# Machine-learning estimates for known or invented materials

Compound & Symmetry & Functional & Predicted band gap [eV] \\
\hline
Bi15Sc16TcO48 & P42/mcm & ML-HSE06 & 2.23 \\
Si7P & #215 & ML-HSE06 & 0.38 \\
InK2RbBr4 & #10 & ML-HSE06 & 3.93 \\
RuRa2F8 & #12 & ML-HSE06 & 2.80 \\